Approximate values from a learned model for known or invented materials:

compound, space group, theory, hole mass [m_e]
hexagonal Rb2K3AgP2, P63/mmc, ML-r2SCAN+rVV10, 3.13
SrPrCu2S2O10, P-1, ML-r2SCAN, 12.2
monoclinic RbCdTaF6, C2/c, ML-r2SCAN, 14.7
BaSiBi2TeO9, Amm2, ML-r2SCAN, 2.45
monoclinic CsBa2I5, P21/c, ML-r2SCAN+rVV10, 3.16
orthorhombic Rb3U2O7, Cmcm, ML-r2SCAN+U, 27.4
rhombohedral Sb2SeS2, R3m, ML-r2SCAN+rVV10, 0.51
triclinic EuGa3(BO3)4, P-1, ML-r2SCAN, 6.2
triclinic Zr7O13(TeO3), P1, ML-r2SCAN, 4.4
triclinic Be13H15SnN2, P-1, ML-r2SCAN+rVV10, 3.5
triclinic Ba2SrAl2Zn2As2F10, P1, ML-r2SCAN+rVV10, 0.92
KH11C14O2F2, C2221, ML-r2SCAN+rVV10, 7.7
monoclinic C12H16N2O4S, C2, ML-r2SCAN+rVV10, 10.3
Ca3Cu2Zn2As4, P-3m1, ML-r2SCAN, 0.234
orthorhombic Sn2SiO4, Pbam, ML-r2SCAN+U, 0.93
orthorhombic GeTaN3, Pnma, ML-r2SCAN, 1.15
Gd2AsO5, P4/n, ML-r2SCAN, 3.7
triclinic Mo11H10ZnCl2O5, P-1, ML-r2SCAN+rVV10, 7.1
orthorhombic CsZn3I7, Pmmm, ML-r2SCAN+rVV10, 1.49
tetragonal lithium perrhenate (LiReO4), I41/a, ML-r2SCAN, 5.3
Ca2MgO2(AsO4), Cmc21, ML-r2SCAN, 7.2
trigonal Mg2Al2S5, P-3m1, ML-r2SCAN+rVV10, 2.16
monoclinic Cs4Sr2GdF11, Cc, ML-r2SCAN, 31.9
Cs4Al2Ga2Se7S, F-43m, ML-r2SCAN+rVV10, 2.54
monoclinic Li18EuHC9Cl7, P21, ML-r2SCAN, 21.2
monoclinic H13C16Cl2O5, P21/c, ML-r2SCAN+rVV10, 7.3
monoclinic CuCaNpO5, C2/c, ML-r2SCAN, 4.4
monoclinic RaHfMgSi6H4S5, P21, ML-r2SCAN+rVV10, 1.75
monoclinic TbVO2(SeO3)2, P21/m, ML-r2SCAN, 2.53
Hf3Ni3P2O14, R3m, ML-r2SCAN+U, 7.6
orthorhombic Ra5P2O2, Ima2, ML-r2SCAN+rVV10, 1.36
orthorhombic CaSmCr2O8, Fmm2, ML-r2SCAN+U, 7.8